crystal & space group & system & functional & remark & result \\
\hline
orthorhombic BaRbPO$_4$ & Pnma & T = 300 K & ML-r²SCAN & - & isochoric heat capacity Cv 1.91 MJ/(m³ K) \\
Y3Cu2Pd4 & C2/m & - & ML-r²SCAN & - & reflectance at 650 nm 50.6 % \\
Ba2ErNbO6 & Fm-3m & - & ML-r2SCAN shifted to the HSE06 gap & - & direct absorption edge (α = 10 μm⁻¹) 5.04 eV \\
Ba2Y2CoW2O12 & Pmc21 & - & ML-r2SCAN+U shifted to the HSE06 gap & - & predicted E$_{onset}$ − E$_g$ 0.424 eV \\
amorphous Hf83Si10Lu4Ta3 oxide & - & - & ML-r2SCAN with HSE06's shift & a learned potential made the glass; this method failed a lab check & refractive index at 633 nm 2.035 \\
tetragonal YGe$_2$Sb$_2$Te$_5$Pt$_3$ & P4/mbm & - & ML-r2SCAN+rVV10 & - & hyperbolic window width 0.000 eV \\
Ca3Mg9Zn8Rh & Ima2 & - & ML-r²SCAN & - & reflectance at 550 nm 72.4 % \\
cubic PbF$_2$(111)/cubic Si(110) heterojunction, fit 2 & - & - & ML-r2SCAN+rVV10 with HSE06 band edges & - & conduction band offset E$_c$(PbF$_2$) − E$_c$(Si) 1.19 eV \\
trigonal Mo$_3$InLiO$_8$ & P3m1 & - & ML-r2SCAN+U & - & longitudinal e$_{max}$ 0.51 C/m² \\
orthorhombic WCdSrBaO$_6$ & P222 & - & ML-r²SCAN & - & hole DOS mass m$_{dh}$ 5.0 m₀ \\
tetragonal Ba$_2$SAg$_3$Bi$_4$ & P$\bar{4}$m2 & - & ML-r2SCAN+rVV10 & - & absorption cross section per unit volume of a small sphere in water from 400 to 700 nm 15.3 μm²/μm³ \\
orthorhombic Ga$_2$Ni$_2$O$_5$ & Cmcm & T = 300 K & ML-r2SCAN+U & - & phonon frequency below which 90% of the heat is carried 180 cm-1 \\
triclinic CaRb$_{10}$Cs$_2$FrH$_{15}$ & P$\bar{1}$ & - & ML-r²SCAN & - & wavenumber of the most intense infrared band 426 cm-1 \\
triclinic Al$_2$ZnSeS$_3$ & P1 & T = 300 K & ML-r²SCAN & - & percentage of the inverse lifetime of heat-carrying phonons due to four-phonon collisions 5.9 \\
tetragonal BaNb$_4$O$_6$(001)/cubic NdSe(100) & - & - & ML-r2SCAN+rVV10 & - & work function of BaNb$_4$O$_6$ minus that of NdSe 0.68 eV \\
trigonal ZrP$_2$O$_6$Cl$_2$ & P$\bar{3}$m1 & - & ML-r2SCAN and r2SCAN+rVV10 & - & ε$_{ion}$ 4.21 \\
tetragonal Au$_6$CuPd & P4/mmm & - & ML-r²SCAN & - & energy of the lowest plasmon mode 21.8 eV \\
Cu(001) on top of Y$_2$O$_3$(110) & - & - & ML-r2SCAN+rVV10 & - & equilibrium interface separation d$_{eq}$ 2.14 Å \\
tetragonal ZnCu$_2$GeS$_4$ & I$\bar{4}$ & - & ML-r2SCAN+rVV10 & - & vibrational free energy at 1000 K -347 meV/atom \\
monoclinic SnGa$_2$Mn & P2$_1$/c & - & ML-r²SCAN & - & unscreened free-electron (Drude) plasma energy 2.53 eV \\
tetragonal Al$_3$CrTi$_4$ & P4/mmm & - & ML-r²SCAN & - & abs((N_↑ − N_↓)/(N_↑ + N_↓)) at E$_F$ 0.9 % \\
TcNb2Ni6Sn3 & Immm & - & ML-r²SCAN & - & largest site-resolved magnetic moment 1.11 Bohr magnetons \\
rhombohedral Co$_{13}$Ho$_6$Si$_3$ & R$\bar{3}$m & - & ML-r²SCAN & 4f moments left out & total magnetic moment per atom 0.080 μB per atom \\
Ba3CaP2O9 & P-3m1 & at 300 K & ML-r²SCAN & - & lattice thermal diffusivity α$_L$ 1.21 mm²/s \\